# ML estimates (not first-principles results)

ML-r2SCAN+rVV10 run on Mg8Hg3RhS12 (space group P1) finished: bulk modulus K = 61 GPa